Machine-learning estimates, not calculations

[ML-predicted hybrid DFT (HSE06)] 4H-CSi in P63mc, #186, defect pair of Si-site vanadium and C-site vanadium: binding energy (positive if they attract) (vanadium_C(0) + vanadium_Si(-1) → vanadium_C–vanadium_Si(-1)) = 1.09 eV
[ML-HSE06] diamond cubic Si in Fd-3m, B occupying one Si site as a nearest neighbour of a single As atom replacing Si: energy gain upon As_Si(+1) + B_Si(-1) → As_Si–B_Si(0) = 0.37 eV
[surrogate HSE] orthorhombic Hf1 O2 in Pca2_1, substitutional yttrium impurity at the hafnium site paired with the vanadium interstitial: binding energy (neutral pair from neutral constituents, isolated defects minus complex) = 4.04 eV
[ML-estimated HSE06] α-Al2O3 in R-3c, vacant O site with the Cu interstitial as its nearest neighbour: binding energy (positive if they attract) (Fermi level at the conduction band's bottom) = 2.46 eV
[surrogate HSE06] β-Ga2O3, Mg in place of one Ga atom beside an As_O substitution: complex binding energy for total charge 0 = 0.37 eV
[ML-estimated HSE06] monoclinic ZrO2, Ba_Zr substitution paired with Nb replacing a Zr atom: charge-conserving binding energy for Ba_Zr(+1) + Nb_Zr(+1) → Ba_Zr–Nb_Zr(+2) = 0.16 eV
[ML-estimated HSE06] cubic In2O3, nearest-neighbor pair of substitutional Mg on the In sublattice and Br replacing an O atom: charge-conserving binding energy for Br_O(+1) + Mg_In(+1) → Br_O–Mg_In(+2) = 1.44 eV
[ML-predicted HSE06] α-quartz SiO2, As on Si's site next to interstitial K: defect-pair binding energy for As_Si(0) + K_i(+1) → As_Si–K_i(+1) = 0.41 eV
[ML-predicted HSE06] α-GaN, Mg at a Ga site paired with an Y atom occupying a Ga site: complex binding energy with E_F at mid-gap = 0.01 eV
[ML-predicted HSE06] diamond, Si_C-Te_C pair: binding energy for Si_C(0) + Te_C(+2) → Si_C–Te_C(+2) = -1.25 eV
[ML-HSE06] B4 ZnO, Si at a site normally held by Zn next to one Ti atom in place of a host Zn atom: binding energy (positive if they attract) (between neutral defects) = -0.46 eV
[ML-estimated HSE06] HfZrO4 in Pc, nearest-neighbor pair of an O interstitial and substitutional N on the O sublattice, an ordered alloy: binding energy of the +2 complex = 2.3 eV